Estimates, from a fitted model

For each compound: ML-estimated melting point [kelvin]; ML-estimated Debye temperature [K]
NaLaH2N2 900 349
Na2Al29 870 431
cesium selenide (Cs2Se) 920 114
Li5Pt2 1100 285
Re4(B2S)3 2000 434
YFe 1400 295
EuZr2 [P6_3/mmc] 1500 195
TaCoF7 830 260
PbS2 1000 206
TlPt 1200 188
Na5AgSi2S7 980 275
Tm26Ni8In9 1300 208
SnRh2W 1900 274
ScCr2 [P6_3/mmc] 1700 421
Mn3Co2Ni8 1500 426
tin(IV) chloride (SnCl4) 290 135
BrO2 350 200
SrGa4S7 1300 287
Ta2Fe 2100 312
Cs4YF7 1100 192
P0.8As7.2S8.1 590 177
EuI6K4 890 129
MgLiBS3 1100 354
Cs8Ce2PdI18 800 97.4
Tl2Si(AsS3)2 730 176
Ta2GeO7 1800 438
YTlO3 1900 354
iron monoantimonide (FeSb) 1300 315
La0.7Ca0.3Hg 1300 160
CaAgF3 1100 326
ClSCN 330 194
Ba2Cu(BO2)6 1300 373